orthorhombic Na4K4P2Se (Pmn2_1)
functional: ML-r2SCAN+rVV10
electron effective mass: 0.22 m_e

monoclinic GaBaAsF (C2/m)
functional: ML-r2SCAN+rVV10
electron effective mass: 0.3 m_e

orthorhombic LaBaLiSe3 (Cmcm)
functional: ML-r2SCAN+rVV10
electron effective mass: 0.5 m_e

rhombohedral CaFeMoSb2P6O24 (R3)
functional: ML-r2SCAN+U
electron effective mass: 8 m_e

NaLi2YCl6 (R3)
functional: ML-r2SCAN meta-GGA
electron effective mass: 8 m_e

Ba2CaZn3F12 (R-3m)
functional: ML-r2SCAN meta-GGA
electron effective mass: 0.5 m_e

triclinic CdScSO (P-1)
functional: ML-HSE06 with spin-orbit coupling where it matters, over all directions
electron effective mass: 0.6 m_e

tetragonal Zn2BaS2 (I4_1/amd)
functional: ML-r2SCAN+rVV10
electron effective mass: 0.5 m_e